Learned estimates of DFT results.

ML-HSE06 hybrid DFT run on ZnCO3 [P-1], (010) surface, from the bulk band edges finished: ionization energy = 8.4 eV
ML-HSE06 hybrid DFT run on cesium indium antimonide Cs6InSb3 [P21/m], (20-1) face, from the bulk band edges finished: ionization energy = 2.2 eV
ML-r2SCAN meta-GGA run on Ca2WTeO8 [I-4], (210) face, from the bulk band edges finished: ionization energy = 7.7 eV
ML-HSE06 hybrid DFT run on Sr3La3YMg9N12 [P-1], (001) face, from the bulk band edges finished: ionization energy = 2.9 eV
ML-r2SCAN+rVV10 run on S [P3121], (10-11) surface, from the bulk band edges finished: ionization energy = 5.8 eV
ML-HSE06 hybrid DFT run on C12H12CdI2N6 [P-1], (01-1) face, from the bulk band edges finished: ionization energy = 6.0 eV
ML-HSE06 hybrid DFT run on strontium zirconium oxide SrZr5O11 [Cmcm], (110) face, from the bulk band edges finished: ionization energy = 7.1 eV
ML-r2SCAN meta-GGA run on copper molybdate (CuMoO4) [Pnma], (101) face, from the bulk band edges finished: ionization energy = 7.3 eV
ML-HSE06 hybrid DFT run on magnesium dimolybdate (MgMo2O7) [Pa-3], (100) face, from the bulk band edges finished: ionization energy = 10.1 eV
ML-HSE06 hybrid DFT run on Ca3AlAs3 [Pnma], (100) surface, from the bulk band edges finished: ionization energy = 3.6 eV
ML-HSE06 hybrid DFT run on ordered Cs0.5Rb0.5ScSe2 [R-3m], (0001) face, from the bulk band edges finished: ionization energy = 1.7 eV
ML-r2SCAN meta-GGA run on Li2SrGeS4 [I-42m], (101) face, from the bulk band edges finished: ionization energy = 4.8 eV
ML-HSE06 hybrid DFT run on La2Ti2O7 [Cmc21], (100) surface, from the bulk band edges finished: ionization energy = 6.2 eV
ML-HSE06 hybrid DFT run on C16H12N2O5Ag [C2/c], (010) face, from the bulk band edges finished: ionization energy = 5.9 eV
ML-HSE06 hybrid DFT run on Ga2GeTe [I-42d], (101) surface, from the bulk band edges finished: ionization energy = 4.8 eV
ML-r2SCAN+rVV10 run on strontium thiogallate (SrGa2S4) [P21], (100) face, from the bulk band edges finished: ionization energy = 6.3 eV
ML-HSE06 hybrid DFT run on Mg2NH [R-3m], (10-11) face, from the bulk band edges finished: ionization energy = 4.3 eV
ML-r2SCAN meta-GGA run on gadolinium gallium molybdenum oxide Gd6Ga4Mo6O23 [Pm], (010) face, from the bulk band edges finished: ionization energy = 3.8 eV
ML-r2SCAN meta-GGA run on Ba3Ag20Pb2Se6S9 [Cm], (010) surface, from the bulk band edges finished: ionization energy = 5.2 eV
ML-r2SCAN+rVV10 run on potassium bismuth uranium sulfide K2Bi2US6 [C2/m], (110) face, from the bulk band edges finished: ionization energy = 4.5 eV
ML-r2SCAN meta-GGA run on Ag2Cr2SiS6 [C2/m], (001) face, from the bulk band edges finished: ionization energy = 4.2 eV
ML-r2SCAN meta-GGA run on Sc2H3As3O9 [Pnma], (100) face, from the bulk band edges finished: ionization energy = 6.9 eV
ML-r2SCAN+rVV10 run on indium phosphide (InP) [P63mc], (10-10) face, from the bulk band edges finished: ionization energy = 5.3 eV
ML-r2SCAN meta-GGA run on CaF2 [Pbcn], (001) surface, from the bulk band edges finished: ionization energy = 8.4 eV